Learned estimates of DFT results for real and hypothetical materials (not calculations).

crystal, method, remark, effective workfunction Φ_eff [eV]
ZrO2–Nb3Sc interface, ML-DFT (r2SCAN), a learned potential made the glass; this method failed a lab check, 3.71
Al2O3–crystalline NbNiN2 interface, ML-DFT (r2SCAN), a learned potential made the glass; this method failed a lab check, 3.95
crystalline LuN on amorphous HfO2, ML-DFT (r2SCAN), a learned potential made the glass; this method failed a lab check, 3.89
Al2O3–IrAg interface, ML-DFT (r2SCAN), a learned potential made the glass; this method failed a lab check, 4.20
Co3Cr on amorphous ZrO2, ML-DFT (r2SCAN), a learned potential made the glass; this method failed a lab check, 4.33
Al2O3–CrMn interface, ML-DFT (r2SCAN), a learned potential made the glass; this method failed a lab check, 4.17
Al2O3–VTi interface, ML-DFT (r2SCAN), a learned potential made the glass; this method failed a lab check, 3.73
"ZrO2–largely disordered Ni3Hf interface, with 7 O/nm² at the interface", ML-DFT (r2SCAN), a learned potential made the glass; this method failed a lab check, 4.03